Neural-network predictions for materials that may not exist (not first-principles results).

rhombohedral MoMnBa2O6 (R-3m, #166), (0001) facet, from the bulk band edges by ML-r²SCAN+U -> ionization potential (IP) 2.98 eV
monoclinic TiLaSiO4N (Cc, #9), (0 1 0) facet, from the bulk band edges by ML-hybrid DFT (HSE06) -> ionization potential (IP) 6.75 eV
hexagonal Nb3LaS6 (P63/mcm, #193), (10-12) facet, from the bulk band edges by ML-DFT (r2SCAN) -> ionization potential (IP) 4.42 eV
monoclinic KRb2BP2 (C2/c, #15), (0 0 1) facet, from the bulk band edges by ML-DFT (r2SCAN) -> ionization potential (IP) 2.28 eV
hexagonal Bi3TeO9B (P63, #173), (10-10) facet, from the bulk band edges by ML-DFT (r2SCAN) -> ionization potential (IP) 6.44 eV
Y2TaSbO8 (Cmmm), (010) surface, from the bulk band edges by ML-hybrid DFT (HSE06) -> ionization potential (IP) 8.09 eV
cubic ZnCa3O4 (I-43m, #217), (1 0 0) facet, from the bulk band edges by ML-DFT (r2SCAN) -> ionization potential (IP) 4.51 eV
LiLaS2 (R-3m), (0001) surface, from the bulk band edges by ML-hybrid DFT (HSE06) -> ionization potential (IP) 5.60 eV